Machine-learning estimates, not calculations

ScPdSb(100) covered by TaMoN(001) by ML-predicted r2SCAN+rVV10 (remark: this method failed a lab check: work of separation) -> ideal work of separation (W_sep) 1.45 J/m2
ZnWO4(110) covered by Zr3Al3C5(0001) by ML-predicted r2SCAN+rVV10 (remark: this method failed a lab check: work of separation) -> ideal work of separation (W_sep) 2.7 J/m2
Pd4Se(110) covered by PtGe(011) by ML-predicted r2SCAN+rVV10 -> ideal work of separation (W_sep) 3.01 J/m2
Ca2Si(001) covered by BaSnF6(01-12) by ML-predicted r2SCAN+rVV10 -> ideal work of separation (W_sep) 1.4 J/m2